Surrogate-model predictions

Within estimated r2SCAN+rVV10, a Pt₃Ge₂(100)/BaO₂H₂(001) stack (remark: this method failed a lab check: work of separation) is found to have a separation work of 0.86 J/m2.